Estimates, from a fitted model

Columns: ML-estimated band gap [eV]; ML-estimated enthalpy of formation [eV/atom]; ML-estimated Debye temperature [K]; ML-estimated thermal conductivity [W m⁻¹ K⁻¹]
Gd2Se2S = 2.0 -2.2 241 1.48
KTbSe2 = 3.0 -2.0 236 2.67
GdHo3O6 = 5.4 -3.9 385 4.62
Ca2Sb2S3O2 = 2.2 -1.7 252 1.54
La5Cu5.697Zn0.633S7O4 = 2.5 -2.0 320 1.44
Hf3Ag4Bi3BS14 = 1.6 -0.78 198 0.51
Ca0.2SSn0.8 = 1.2 -0.8 250 0.85
BiAsPt = 0.07 -0.45 261 4.63
Li3Zn2Ga3S8 = 3.8 -1.2 348 5.0
Ba2SbAsS5 = 2.0 -1.2 216 0.71
Ca2ZnS3 = 3.5 -1.9 353 2.51
RbInMn3O8 = 1.6 -1.9 367 3.23
RbSr0.06Ba0.94ScSi3O9 = 6.5 -3.3 491 1.87
Li0.17Ga0.8Zn0.83Si1.2N3 = 4.3 -1.0 707 11.2
MgCd3Se0.12S3.88 (P-43m) = 2.9 -1.0 236 4.63
SmDy0.2Sc0.8O3 = 5.4 -3.9 486 1.98
CsSr1.4Ca0.6Nb3O10 = 3.4 -3.0 400 1.44
P2HBrCl4 = 4.2 -0.58 138 1.06
Zn2AgGaO4 = 2.3 -1.6 314 4.09
AlAsTe = 1.3 -0.47 239 3.53
NaSn4As3O12 = 3.3 -1.7 328 2.10
NbAlGaAgO6 = 3.2 -2.5 449 1.51
RbGeTaS5 = 1.8 -1.0 216 0.96
La1.3In0.7O3 = 4.0 -3.1 368 3.87
ScSeI = 2.2 -1.7 188 2.75
Pd0.08Te0.08Sn0.99S1.92 (P-3m1) = 1.5 -0.49 227 1.95
CsLu2Cu3Se2.5S2.5 = 2.0 -1.3 225 1.02
Na2Tb2Sb2Se9 = 1.3 -1.1 193 0.75
Ba3Zn0.85Ni0.15FeO6 = 1.7 -2.5 321 1.48
SrBaZnSb2 = 0.61 -0.9 204 0.96
Sr2Li4Sn3Se10 = 1.9 -1.1 207 0.85
Ho2CuO4 = 1.7 -3.0 377 6.1